Approximate values from a learned model for known or invented materials (not simulated directly).

We ran ML-r2SCAN+U on NiCs₂GeO₄ (space group Pca2₁) and found that its electron band mass is 10.7 m₀.

When InAlSnF6 (space group P4/ncc) is calculated with ML-r2SCAN+rVV10, the electron band mass is 0.85 m₀.

We ran ML-r2SCAN, without spin-orbit coupling, over all directions on Sc₂Lu₃Se₅Br₅ (space group P1̄) and found that its electron band mass is 1.56 m₀.

We ran ML-DFT-r2SCAN on KH₅P₂O₈ (space group C2/c) and found that its electron band mass is 0.54 m₀.

When Ce₂YK₃S₆ (space group C2/m) is calculated with ML-r2SCAN+rVV10, the electron band mass is 1.47 m₀.

We ran ML-DFT-r2SCAN on Ag₂InLaO₂Se₂ (space group P4mm) and found that its electron band mass is 0.177 m₀.

We ran ML-DFT-r2SCAN on CdSrS₂ (space group P6₃mc) and found that its electron band mass is 0.262 m₀.

When K₂HTeSO₅F₃ (space group P2₁/c) is calculated with ML-DFT-r2SCAN, the electron band mass is 2.63 m₀.

When Ti₆Bi₇LaO₂₄ (space group P1) is calculated with ML-DFT-r2SCAN, the electron band mass is 1.34 m₀.

When Cd₂BaCs₃Cl₉ (space group P3̄m1) is calculated with ML-r2SCAN+rVV10, the electron band mass is 0.41 m₀.

When HfCoO₃ (space group R3̄) is calculated with ML-r2SCAN+U, the electron band mass is 12.2 m₀.

When Zn3SeS2 (space group Immm) is calculated with ML-r2SCAN+rVV10, the electron band mass is 0.219 m₀.